Surrogate-model predictions for materials that may not exist (not simulated directly)

Bi₄ZnSe₇ (P3̄m1), neutral Zn monovacancy, Zn-rich; ML-r²SCAN+rVV10; formation energy: 2.15 eV
Mg₃AlN₃ (P6₃/mmc), neutral Mg monovacancy, Mg-rich; ML-r²SCAN; formation energy: 4.75 eV
SnCu2GeS4 (I-42m), neutral Ge vacancy, Ge-rich; ML-r²SCAN; formation energy: 0.93 eV
C₄H₆CoN₁₄ (P1̄), neutral H monovacancy, H-rich; ML-r²SCAN+rVV10; formation energy: 1.47 eV
La5Pd4Ag (P4/mmm), neutral Ag vacancy, Ag-rich; ML-r²SCAN; formation energy: 0.74 eV
GdZr₂N₃ (P3̄m1), neutral N monovacancy, N-rich; ML-r²SCAN; formation energy: 3.84 eV
Zr₅O₂N (I4cm), neutral O monovacancy, O-rich; ML-r²SCAN; formation energy: 5.71 eV
Mg₄ZrN₅ (P4/nmm), neutral N monovacancy, N-rich; ML-r²SCAN; formation energy: -0.77 eV
CNGS (calcium niobium gallium silicate), neutral Si monovacancy, Si-rich; ML-r²SCAN; formation energy: 12.27 eV
ZrAl₈C₇ (R3̄m), neutral Al monovacancy, Al-rich; ML-r²SCAN; formation energy: 4.13 eV
TiRhIrSn (I-4m2), neutral Ti vacancy, Ti-rich; ML-r²SCAN; formation energy: 2.11 eV
SrLaNi4Si2 (P-6m2), neutral Sr vacancy, Sr-rich; ML-r²SCAN; formation energy: 2.87 eV